crystal & symmetry & system & functional & remark & result \\
\hline
BiPSe2S2 & C2 & - & ML-r2SCAN+rVV10 & - & CB1–CB2 separation 0.51 eV \\
Sr$_{2}$CaS$_{3}$ & Fm$\bar{3}$m, no. 225 & - & ML-r2SCAN+rVV10 & - & isochoric specific heat capacity (298 K) 0.449 kJ/(kg K) \\
Fe4H14MnBr8O6 & P-1 & - & ML-r2SCAN+rVV10 & - & bulk/shear modulus ratio 2.20 \\
Ba$_{6}$Ta$_{2}$TiSb$_{6}$P$_{2}$ & C2/m, no. 12 & - & ML-r2SCAN & - & lowest of the three principal unscreened plasma energies 0.65 eV \\
Sc2P2Se6 & P21/c & Br on Se's site, in the growth that favours it most & ML-r2SCAN+rVV10 with HSE06 band edges & further charges may be stable & charge-state +1 formation energy (E$_{F}$ at the VB maximum) 0.23 eV \\
Ba$_{3}$GeS$_{5}$ & Pnma, no. 62 & - & ML-r2SCAN+rVV10 & - & estimated bandgap volume deformation potential α$_{V}$ 0.28 eV \\
Ca$_{3}$PdPt$_{8}$ & R$\bar{3}$m, no. 166 & - & ML-r2SCAN & - & lowest plasmon energy ħω_pl 12.7 eV \\
Er$_{2}$SSe$_{2}$ & Immm, no. 71 & - & ML-r2SCAN+rVV10 & - & cell volume per atom 26.4 A^3/atom \\